# Approximate values from a learned model for materials that may not exist (not first-principles results)

RbMg2InTe4 (C2)
functional: ML-HSE06
predicted energy band gap: 2.5 eV

MgSrSb4 (1 0 0) (P21/c)
functional: ML-r2SCAN+rVV10
surface formation energy: 0.5 J m⁻²

MgInAl2SiN5 (P21)
functional: ML-HSE06
predicted energy band gap: 4.0 eV

Nb5Ga3 (I4/mcm)
functional: ML-r2SCAN
predicted energy band gap: 0.0 eV

CaZnSnF6 (P312)
functional: ML-r2SCAN
optical dielectric constant calculated with r2SCAN: 2.7

Zr32C31 (Pm-3m)
functional: ML-r2SCAN
resistivity ρ at 300 K: 27 μΩ cm

Y3Nb6P6C2N4 (0 1 0) (Amm2)
functional: ML-r2SCAN
WF: 4.3 eV

RbAg3Br4 (I-42m)
functional: ML-r2SCAN+rVV10
predicted energy band gap: 1.5 eV

Ca2AgBiS4 (Fmm2), La_Ca
functional: ML-HSE06
remark: further charges may be stable
(0/1+) charge transition level above the VBM: 1.3 eV

Rb3Sn2In2 (10-14) (R-3m)
functional: ML-r2SCAN+rVV10
WF: 2.5 eV

CsAgHfSe3 (Cmcm)
functional: ML-HSE06+D3
predicted energy band gap: 1.4 eV

Na2SrGeO4 (Pmn21)
functional: ML-r2SCAN+rVV10
shear elastic modulus: 25 GPa

Ti3Ru/amorphous SiO2
functional: ML-r2SCAN
remark: a learned potential made the glass
work of separation W_sep without relaxation: 3.0 J m⁻²

KSr9Cu9N9 (R3m)
functional: ML-r2SCAN+rVV10
predicted energy band gap: 0.0 eV

Ni7Ag5 (Pmmm)
functional: ML-r2SCAN
predicted energy band gap: 0.0 eV

YCaCu2Si2 (P-3m1)
functional: ML-r2SCAN
ωp: 4.1 eV

SnSbN3 (R3m)
functional: ML-r2SCAN+D4
bulk elastic modulus: 162 GPa

Li2AgCoCl6 (Cm)
functional: ML-HSE06
predicted energy band gap: 1.3 eV

monolayer antimonene on Cr(100)
functional: ML-r2SCAN+rVV10 with HSE06 band edges
remark: this method failed a lab check
Schottky barrier Φn: 1.1 eV

amorphous AlBO3 on Si3Ge
functional: ML-r2SCAN with hybrid band edges
remark: a learned potential made the glass; this method failed a lab check
CBO (AlBO3 − Si3Ge): 2.8 eV

melt-quenched amorphous gallium-germanium-selenium (12 at.% Ga, 12 at.% Ge and 76 at.% Se)
functional: ML-HSE06
remark: a learned potential made the glass
predicted Eg excluding tail states: 2.1 eV

PbTeO3 (P21/m)
functional: ML-r2SCAN
high-frequency dielectric constant: 5.0

Mg4Pt2Ag3 (C2/m), (001) surface
functional: ML-r2SCAN
WF: 4.0 eV

BeAlAsTe (R3m)
functional: ML-r2SCAN+rVV10
electron band mass: 0.4 mₑ